These calculated values have been blurred a little, so none is exact

monoclinic HfO2 (space group P21/c), 1NN complex of the Y_Hf substitutional defect with the V_O defect | approximate HSE06 | ε(0/-1) referenced to the valence band edge 4.13 eV